Output of a DFT surrogate for materials that may not exist (not calculations)

Co₆Fe₃Ga₄Sc₂ (space group P6mm) / ML-r2SCAN / spectral width of the indefinite-permittivity range 0.000 eV